Estimates, from a fitted model

Columns: ML-estimated band-gap energy [electron-volts]; ML-estimated Debye temperature [K]
S2 Se1 is 2.21 160
Al4 Sn3 is 0.59 290
Sc3Tl3AgBi3S11 is 1.16 210
Ga0.7Sb1.3S0.3 is 0.67 220
Cs1 Er1 Sb6 Se13 Si1 is 1.08 170
K2Se0.7S0.3 is 1.90 210
Mg0.2Hg0.8S is 1.30 180
Ga2 Si1 Te3 is 1.10 180
Ru0.96Ta0.04S1.96 is 1.41 530
Br6 Ge1 Rb2 Tl1 is 2.06 120
Ge2 O1 S1 is 1.86 270
V1.88Ta0.12ZnS6 is 0.83 280
Cu1 F6 K2 Na1 is 3.08 370
Er4 In1 S9 Sb1 is 1.98 270
Li4 S1 Se1 (P4mm) is 3.92 470
As4 Ba3 K2 O14 is 4.79 310
V3Fe2BO12 is 2.17 460
Tl1.6Cd1.25Sn0.686Ge0.294Se4 is 1.52 150
InDyTe3 is 0.94 160
CsPbI1.86Br1.14 is 2.05 110
CaTi0.88Si1.12O5 is 3.81 630
Fe7 H11 O5 is 2.49 500
Al0.84In0.16N is 4.49 760
SrSn0.5V0.5O3 is 1.38 480